Surrogate-model predictions

formula & method & remark & work per unit area to separate the interface into two free surfaces [J/m²] \\
\hline
hexagonal Cd(0001)/orthorhombic BiTi$_{8}$O$_{7}$(010) interface & ML-r²SCAN+rVV10 & - & 1 \\
Im-3m W(110) on Pnma MgB4(101) & ML-r²SCAN+rVV10 & this method failed a lab check: work of separation & 2.8 \\
hexagonal WC(10-10)/orthorhombic V$_{3}$B$_{4}$(001) interface & ML-r²SCAN+rVV10 & - & 6.7 \\
413 MAX phase AlTi$_{4}$N$_{3}$(0001)/orthorhombic BiVO$_{4}$(010) interface & ML-r²SCAN+rVV10 & this method failed a lab check: work of separation & 3.6 \\